Machine-learning estimates, not calculations

HfO2 (Pca21), Be on Hf's site next to F on O's site by ML-estimated HSE06 hybrid DFT → binding energy (positive if they attract) (between neutral defects) 5.13 eV
3C-carborundum (F-43m), oxygen replacing carbon complexed with zinc replacing silicon (O<sub>C</sub>–Zn<sub>Si</sub>) by ML-HSE06 hybrid DFT → binding energy (positive if they attract) (Fermi level at mid-gap) 3.35 eV